| Crystal | Space group | System | Functional | Remark | Result |
|---|---|---|---|---|---|
| amorphous Ge₂₈Si₂₄As₄Te₄₄ (at.%) | - | - | an ML model of a learned potential | - | specific mass 4.66 g cm⁻³ |
| amorphous Ti55La45 oxide | - | - | ML-r²SCAN+rVV10 | a learned potential made the glass | formation energy -3.59 eV per atom |
| monoclinic Al₂Pt₂In intermetallic | C2/c | (001) facet | ML-r2SCAN | - | E_surf 1.17 J/m² |
| tetragonal Ag₂PbSiTe₄ | I4̄2m | V_Te, in the growth environment that most promotes this defect | ML-r²SCAN+rVV10 with HSE06 band edges | further charges may be stable | defect formation enthalpy with the Fermi energy at midgap 1.50 eV |
| Sc2SmV4 | Immm | (112) surface | ML-r2SCAN | - | work function 3.49 eV |
| amorphous Ga₃₂Sb₄₉Te₁₉ (at.%) | - | - | ML-r2SCAN | a learned potential made the glass | static k value 26.6 |
| CrN(100) grown on Ge(110), fit 2 | - | - | ML-r²SCAN+rVV10 | this method failed a lab check | work of separation per unit area 1.11 J/m² |
| orthorhombic SrCa₂WN₄ (strontium calcium tungsten nitride) | Pmn2₁ | - | ML-r²SCAN+rVV10 | - | shear modulus G 27.0 GPa |
| monoclinic Tl₄B₇Se₁₅ | C2/c | - | ML-r²SCAN+rVV10 | - | shear modulus G 11.3 GPa |
| orthorhombic Na₂MgMnF₆ (sodium magnesium manganese fluoride) | Pna2₁ | (100) facet | ML-r²SCAN+U | - | ionization energy 5.33 eV |
| RuIn₃(101)/Li₃Sb(110) junction | - | - | ML-r²SCAN+rVV10 with HSE06 band edges | - | VBO (RuIn₃ − Li₃Sb) 0.21 eV |
| GeS monolayer/Ir(100) | - | - | ML-r²SCAN+rVV10 with HSE06 band edges | this method failed a lab check | Schottky barrier Φ_n 0.86 eV |